ML estimates for materials that may not exist:

ML-r2SCAN+rVV10 shifted to the HSE06 gap run on Ba₇Zr₃In₃B₄Se₉O₁₃ (space group P1̄) finished: birefringence at long wavelengths = 0.157
ML-r2SCAN+U shifted to the HSE06 gap run on LiNi₂AtO₆ (space group R3) finished: birefringence at long wavelengths = 0.043
ML-r2SCAN+rVV10 shifted to the HSE06 gap run on InTeI (space group C2/m) finished: birefringence at long wavelengths = 0.185
ML-r2SCAN shifted to the HSE06 gap run on NdPaO₄ (space group P4/mmm) finished: birefringence at long wavelengths = 0.0223
ML-r2SCAN+rVV10 shifted to the HSE06 gap run on AsPS₄ (space group C222₁) finished: birefringence at long wavelengths = 0.31
ML-r2SCAN+rVV10 shifted to the HSE06 gap run on CuHg₂AlTe₄ (space group Pnnm) finished: birefringence at long wavelengths = 0.136
ML-r2SCAN shifted to the HSE06 gap with spin–orbit coupling run on NaB3H8 (space group Pmmn) finished: birefringence at long wavelengths = 0.074
ML-r2SCAN+rVV10 shifted to the HSE06 gap run on N₉H₇ClO₄ (space group P1̄) finished: birefringence at long wavelengths = 0.30
ML-r2SCAN+rVV10 shifted to the HSE06 gap run on Si₁₂H₂₂CoSe₆ (space group P1̄) finished: birefringence at long wavelengths = 0.164
ML-r2SCAN+rVV10 shifted to the HSE06 gap run on Tl2YNpCl6 (space group R3) finished: birefringence at long wavelengths = 0.0263
ML-r2SCAN shifted to the HSE06 gap run on K₂Cu₃Ge₄O₁₂ (space group P1̄) finished: birefringence at long wavelengths = 0.111
ML-r2SCAN+rVV10 shifted to the HSE06 gap run on Cs₂RbTlO₃ (space group C2/m) finished: birefringence at long wavelengths = 0.108